ML estimates:

When CaTe2 (Pnma) is calculated with ML-r2SCAN+rVV10, the stiffness matrix element C12 is 28 GPa. When Sr3Co2VN9 (strontium cobalt vanadium nitride) (C2/m) is calculated with ML-r2SCAN+U, the stiffness matrix element C12 is 49 GPa.